Estimated by a model fitted to DFT

## SrTl(110) [Pm-3m]/La2GeI2(0001) [R-3m]
ML-r2SCAN+rVV10 results
remark: this method failed a lab check: work of separation
interfacial work of separation: 0.49 J/m²